Machine-learning estimates, not calculations

polar orthorhombic HfO2, Se_O substitutional defect adjacent to Si on the Hf sublattice / ML-HSE06 / complex binding energy for total charge 0 1.66 eV
4H-SiC [P63mc], 1NN complex of the F_Si substitutional defect with one Cl atom in place of a host C atom / ML-HSE06 / binding energy for E_F pinned at the valence band's top -0.17 eV
monoclinic ZrO2 [P21/c], In atom occupying a Zr site paired with Sr on the Zr site / estimated HSE06 (remark: shallow levels aren't counted) / ε(0/-1) − E_V 0.74 eV
α-Al2O3, Mn on the Al sublattice immediately neighbouring Ca occupying one Al site / ML-HSE06 / energy lowering upon pairing, Ca_Al(-1) + Mn_Al(0) → Ca_Al–Mn_Al(-1) 0.33 eV